Properties predicted by machine learning for known or invented materials

Calculations on La0.5Bi0.5ScO3/strontium hafnate (substrate: PbSnO3(001)) with an ML model of a dielectric-dependent hybrid + spin-orbit coupling (remark: this method failed a lab check) yield an electron barrier from La0.5Bi0.5ScO3 into SrHfO3 of 1.45 eV.
Calculations on β-(Al0.75Ga0.25)2O3/β-Ga2O3 (substrate: β-Al1.5Ga0.5O3(010)) with an ML model of a dielectric-dependent hybrid + spin-orbit coupling (remark: this method failed a lab check) yield an electron barrier from β-Al1.5Ga0.5O3 into β-Ga2O3 of -1.61 eV.
With an ML model of a dielectric-dependent hybrid + spin-orbit coupling, we obtain for β-Al0.25In0.25Ga1.5O3/β-Al1.25In0.5Ga0.25O3 (substrate: β-Al1.5Ga0.5O3(−201)) (remark: this method failed a lab check) an electron barrier from β-Al0.25In0.25Ga1.5O3 into β-Al1.25In0.5Ga0.25O3 of 0.48 eV.
Calculations on KNb0.5Sb0.5O3/BiAl0.75Sc0.25O3 on BiAl0.75Sc0.25O3(001) with an ML model of a dielectric-dependent hybrid + spin-orbit coupling (remark: this method failed a lab check) yield an electron barrier from KNb0.5Sb0.5O3 into BiAl0.75Sc0.25O3 of -0.52 eV.
Calculations on AgNbO3/Ba0.5Pb0.5Hf0.75Ge0.25O3 on KNb0.25Sb0.75O3(001) with an ML model of a dielectric-dependent hybrid + spin-orbit coupling (remark: this method failed a lab check) yield an electron barrier from AgNbO3 into Ba0.5Pb0.5Hf0.75Ge0.25O3 of 1.83 eV.
Calculations on potassium tantalate/strontium stannate (substrate: Sr0.5Pb0.5SnO3(001)) with an ML model of a dielectric-dependent hybrid + spin-orbit coupling (remark: this method failed a lab check) yield an electron barrier from KTaO3 into SrSnO3 of 0.09 eV.
Calculations on β-Al1.25In0.25Ga0.5O3/β-(Al0.75Ga0.25)2O3 (substrate: β-Al0.25Ga1.75O3(001)) with an ML model of a dielectric-dependent hybrid + spin-orbit coupling (remark: this method failed a lab check) yield an electron barrier from β-Al1.25In0.25Ga0.5O3 into β-Al1.5Ga0.5O3 of 0.62 eV.
With an ML model of a dielectric-dependent hybrid + spin-orbit coupling, we obtain for BaSnO3/Sr0.5Ca0.5HfO3 on SrTiO3(001) (remark: this method failed a lab check) an electron barrier from BaSnO3 into Sr0.5Ca0.5HfO3 of 3.03 eV.
With an ML model of a dielectric-dependent hybrid + spin-orbit coupling, we obtain for β-AlIn0.5Ga0.5O3/β-(Al0.75Ga0.25)2O3 (substrate: β-AlIn0.5Ga0.5O3(010)) (remark: this method failed a lab check) an electron barrier from β-AlIn0.5Ga0.5O3 into β-Al1.5Ga0.5O3 of 1.32 eV.
With an ML model of a dielectric-dependent hybrid + spin-orbit coupling, we obtain for β-Al1.25In0.5Ga0.25O3/β-(Al0.75In0.25)2O3 (substrate: β-Al0.5Ga1.5O3(−201)) (remark: this method failed a lab check) an electron barrier from β-Al1.25In0.5Ga0.25O3 into β-Al1.5In0.5O3 of 0.38 eV.
With an ML model of a dielectric-dependent hybrid + spin-orbit coupling, we obtain for Ba0.5Pb0.5Ti0.5Ge0.5O3/SrHf0.5Ti0.5O3 (substrate: BiIn0.75Lu0.25O3(001)) (remark: this method failed a lab check) an electron barrier from Ba0.5Pb0.5Ti0.5Ge0.5O3 into SrHf0.5Ti0.5O3 of 0.41 eV.
With an ML model of a dielectric-dependent hybrid + spin-orbit coupling, we obtain for β-Al1.5Ga0.5O3/β-AlGaO3 on β-Al0.75In0.5Ga0.75O3(010) (remark: this method failed a lab check) an electron barrier from β-Al1.5Ga0.5O3 into β-AlGaO3 of -0.36 eV.
With an ML model of a dielectric-dependent hybrid + spin-orbit coupling, we obtain for barium titanate/Ca0.5Pb0.5SnO3 (substrate: KTaO3(001)) (remark: this method failed a lab check) an electron barrier from BaTiO3 into Ca0.5Pb0.5SnO3 of 0.76 eV.
Calculations on β-AlGaO3/β-Ga2O3 (substrate: β-Al0.25Ga1.75O3(−201)) with an ML model of a dielectric-dependent hybrid + spin-orbit coupling (remark: this method failed a lab check) yield an electron barrier from β-AlGaO3 into β-Ga2O3 of -0.85 eV.
With an ML model of a dielectric-dependent hybrid + spin-orbit coupling, we obtain for PbSn0.5Ti0.5O3/silver niobate (substrate: KTaO3(001)) (remark: this method failed a lab check) an electron barrier from PbSn0.5Ti0.5O3 into AgNbO3 of -0.93 eV.
Calculations on Sr0.5Pb0.5SnO3/sodium niobate (substrate: Ba0.5Sr0.5Hf0.75Ti0.25O3(001)) with an ML model of a dielectric-dependent hybrid + spin-orbit coupling (remark: this method failed a lab check) yield an electron barrier from Sr0.5Pb0.5SnO3 into NaNbO3 of -0.51 eV.
Calculations on PbZr0.75Sn0.25O3/LaIn0.5Lu0.5O3 (substrate: BiInO3(001)) with an ML model of a dielectric-dependent hybrid + spin-orbit coupling (remark: this method failed a lab check) yield an electron barrier from PbZr0.75Sn0.25O3 into LaIn0.5Lu0.5O3 of 2.10 eV.
Calculations on LaAl0.75Sc0.25O3/Ba0.5Sr0.5TiO3 (substrate: AgNbO3(001)) with an ML model of a dielectric-dependent hybrid + spin-orbit coupling (remark: this method failed a lab check) yield an electron barrier from LaAl0.75Sc0.25O3 into Ba0.5Sr0.5TiO3 of -2.50 eV.
With an ML model of a dielectric-dependent hybrid + spin-orbit coupling, we obtain for β-Al1.25In0.5Ga0.25O3/β-Al0.25In0.25Ga1.5O3 (substrate: β-Ga2O3(010)) (remark: this method failed a lab check) an electron barrier from β-Al1.25In0.5Ga0.25O3 into β-Al0.25In0.25Ga1.5O3 of -0.41 eV.
With an ML model of a dielectric-dependent hybrid + spin-orbit coupling, we obtain for Sr0.5Ca0.5SnO3/La0.5Y0.5ScO3 (substrate: GdScO3(001)) (remark: this method failed a lab check) an electron barrier from Sr0.5Ca0.5SnO3 into La0.5Y0.5ScO3 of 2.44 eV.
Calculations on β-Ga2O3/β-Al0.25Ga1.75O3 on β-AlIn0.5Ga0.5O3(010) with an ML model of a dielectric-dependent hybrid + spin-orbit coupling (remark: this method failed a lab check) yield an electron barrier from β-Ga2O3 into β-Al0.25Ga1.75O3 of 0.23 eV.
With an ML model of a dielectric-dependent hybrid + spin-orbit coupling, we obtain for LaGa0.75Sc0.25O3/Ba0.5Pb0.5Zr0.75Ti0.25O3 (substrate: PbHf0.5Ge0.5O3(001)) (remark: this method failed a lab check) an electron barrier from LaGa0.75Sc0.25O3 into Ba0.5Pb0.5Zr0.75Ti0.25O3 of -2.09 eV.
Calculations on β-Al0.25In0.25Ga1.5O3/β-(Al0.375Ga0.625)2O3 (substrate: β-Al0.5Ga1.5O3(−201)) with an ML model of a dielectric-dependent hybrid + spin-orbit coupling (remark: this method failed a lab check) yield an electron barrier from β-Al0.25In0.25Ga1.5O3 into β-Al0.75Ga1.25O3 of 0.52 eV.
With an ML model of a dielectric-dependent hybrid + spin-orbit coupling, we obtain for β-(Al0.25Ga0.75)2O3/β-Al0.75In0.5Ga0.75O3 (substrate: β-In0.25Ga1.75O3(010)) (remark: this method failed a lab check) an electron barrier from β-Al0.5Ga1.5O3 into β-Al0.75In0.5Ga0.75O3 of -0.40 eV.